Crystal; Space group; Case; Method; Median lifetime (heat carriers) [ps]
ordered Mg0.5Cd0.5Br2; R-3m; evaluated at temperature T = 300 K; ML-r2SCAN+rVV10; 9.0
Au3NbSe2S2; Cmm2; evaluated at temperature T = 300 K; ML-r2SCAN; 43
Cd2HfTiO6; P4mm; evaluated at temperature T = 300 K; ML-r2SCAN; 4.5
LiScSe2; R-3m; evaluated at temperature T = 300 K; ML-r2SCAN; 4.6